Output of a DFT surrogate.

| crystal | space group | system | functional | remark | result |
|---|---|---|---|---|---|
| SiGa₂S₂Se₂ | P2₁/c, no. 14 | - | ML-r²SCAN+rVV10 | - | heat of formation -0.7 eV atom⁻¹ |
| RbMo₃Rh₃ | P6₃/m, no. 176 | (123̄0) face | ML-r²SCAN+rVV10 | - | work function φ 3.1 eV |
| Cs₂UBr₆ | Fm3̄m, no. 225 | (111) face | ML-r²SCAN+rVV10 | - | ionization energy 5.3 eV |
| Pt(111)/Cu₂WS₄(001) contact | - | - | ML-r²SCAN+rVV10 with HSE06 band edges | this method failed a lab check | n-SBH 0.9 eV |
| glassy Si₀.₈La₀.₁₈Hf₀.₀₂OxNy (N/(N+O) = 0.8) | - | - | ML-r²SCAN with HSE06's shift | a learned potential made the glass; this method failed a lab check | predicted optical band gap Eg from the Tauc plot 4.2 eV |
| Os(0001)/LiF(001) stack | - | - | ML-r²SCAN+rVV10 | this method failed a lab check | ideal work of separation 0.4 J/m² |
| cubic NbN(100) on Ru(0001), lattice match 3 | - | - | ML-r²SCAN+rVV10 | this method failed a lab check | ideal work of separation 3.4 J/m² |
| TaTi2Co3 | P4/mmm | (100) surface | ML-r2SCAN | - | surface formation energy 2.7 J/m² |
| Cs₂KTaPo₄ | I4̄2m, no. 121 | - | ML-HSE06 | - | predicted energy gap 1.7 eV |
| HfNbAg2Ge4 | P4mm | (001) surface | ML-r2SCAN | - | surface formation energy 1.1 J/m² |
| TaHS₂ | P6̄2c, no. 190 | V_S⁰, at the S-rich extreme | ML-r²SCAN+rVV10 | - | ΔEf 3.2 eV |
| AlAs(001) contacted by LaH₂ | - | - | ML-r2SCAN | - | γ_int -0.5 J/m² |
| Be₈BPO₆N₄ | P2₁, no. 4 | - | ML-r²SCAN+rVV10 | - | hole effective mass 1.7 m_0 |
| amorphous Al49La44Si7 oxide | - | - | ML-r2SCAN | a learned potential made the glass | formation energy -3.4 eV atom⁻¹ |
| In3AlAs4 | P-43m | Sn on In's site | ML-DD-RSH-CAM | further charges may be stable | donor level (+/0) above Ev 1.2 eV |
| Al₄(P₂Se₆)₃ | C2, no. 5 | - | ML-HSE06 | - | electronic dielectric constant 6.9 |
| Nd₂O₂(CN₂) | P3̄m1, no. 164 | O vacancy hopping, ion charge: -2, path: the easiest | ML-HSE06 on a learned potential's paths | - | activation energy for migration 0.6 eV |
| KCoIrS₃ | P2₁/m, no. 11 | - | ML-r2SCAN | - | modulus of rigidity 24 GPa |
| Ge(100) with a PbI₂(0001) overlayer | - | - | ML-r²SCAN+rVV10 with HSE06 band edges | - | valence band lineup (PbI₂ measured from Ge) -2.3 eV |
| C12H12N2O4S2 | C2/c | (110) surface, from the bulk band edges | ML-HSE06 | - | ionization energy 6.1 eV |
| YScO₃/K₀.₅Ag₀.₅Ta₀.₅Nb₀.₅O₃ interface, strained to Ba₀.₅Sr₀.₅Sn₀.₂₅Ge₀.₇₅O₃ (001) | - | - | an ML model of a dielectric-dependent hybrid with spin–orbit coupling | this method failed a lab check | valence band lineup (YScO₃ measured from K₀.₅Ag₀.₅Ta₀.₅Nb₀.₅O₃) -0.3 eV |
| La₇GaNi₂Rh₁₀ | R3̄m, no. 166 | (101̄7) face | ML-r2SCAN | - | surface formation energy 1.3 J/m² |
| A-type Dy₂O₃ | - | N_O | ML-r²SCAN with HSE06 band edges | further charges may be stable; 4f levels left out | acceptor level (0/−) above Ev 2.0 eV |
| SnCu₄O₈ | C2/m, no. 12 | - | ML-r²SCAN+U | without LO-TO splitting | maximum zone-center phonon frequency (no LO-TO splitting) 700 cm-1 |